All values below are estimates from a machine-learned model of what the named method would give, not calculations or measurements. Some random noise has been added.

If you need the bulk-to-interface transfer energy (dopant energy at the best interface site minus that in the semiconductor) for one Ru atom in an interstitial position at the Si(111) face beneath a layer of Zr (remark: an idealized interface), surrogate r2SCAN gives -3.2 eV.
For the Au interstitial attached to a single Be2V defect in Si (Fd-3m), the trapping energy (energy released when the neutral cluster binds one more neutral interstitial) expected from surrogate HSE06 is about 5.1 eV.
The table lists the surrogate HSE06 binding energy for SiGe, ordered as zinc blende (the real alloy is random) with Fe occupying one Ge site sitting right next to H at a site normally held by Si (remark: all defects neutral) as about 1.5 eV.
Checked the surrogate HSE06 defect binding energy (pair and separate parts all uncharged, positive means bound) for the 1NN complex of a vacancy left by a missing C atom with one Ba atom in place of a host Si atom in SiC (F-43m) and got 4.80 eV.
The relaxed adhesion energy (work per area to split the interface, minimized over which surface keeps the impurity) that surrogate r2SCAN+rVV10 assigns to ζ-Fe2N-type Mo2C(111) coated with RuAl(110), with C at a coverage of 0.54 ML at the boundary (remark: this method has passed no lab check, and failed one on pairs that react) is 4.01 J/m².
Surrogate HSE06 pair stabilization energy (energy saved by combining two neutral defects into a neutral complex) for the Ni_Ti substitutional defect and Sb on the O sublattice in adjacent positions in the rutile TiO2 lattice: about 3.3 eV.
Surrogate r2SCAN | Zr-ended ZrB2(0001) (aluminium diboride structure) coated with TiN(001), with 6.7 atoms of Ti per square nanometre at the boundary (remark: not checked against measurements) | relaxed adhesion energy (work per area to split the interface, minimized over which surface keeps the impurity) | 2.2 J/m2
The table lists the surrogate HSE06 defect-pair binding energy for BAs containing the Ta_B substitutional defect and vanadium at a site normally held by B as nearest neighbours (remark: all defects neutral) as 1.8 eV.
Based on surrogate r2SCAN, the segregation energy (energy change on moving the dopant from inside the semiconductor to its most stable interface site) for a single Mg atom replacing Si at an interface site in the Ta2Co (relaxed from COD 1524529)/Si(001) stack (remark: an idealized interface) is estimated at about -2.6 eV.
The surrogate HSE06 prediction for the complex binding energy (sum of the two neutral formation energies minus that of the neutral pair) of the 1NN complex of C occupying one Ge site with the C-on-Ge substitution in germanium is -1.0 eV.
For reference, the surrogate r2SCAN segregation energy (best interface site versus semiconductor bulk, negative values favour pile-up) for interstitial Ta placed at the Nb3Au-on-SiGe(001) interface (remark: an idealized interface) is -2.9 eV.
Within surrogate r2SCAN, the segregation energy per dopant atom for an interface between amorphous Y0.8Sr0.2O1.4 and Si(001) containing the Cu_i defect (remark: an idealized interface; a learned potential made the glass) comes to -0.40 eV.
Here the pair binding energy for Cr at a site normally held by Ce next to the Mo interstitial in fluorite CeO2 (remark: all defects neutral) is given by surrogate HSE06 as 3.03 eV.
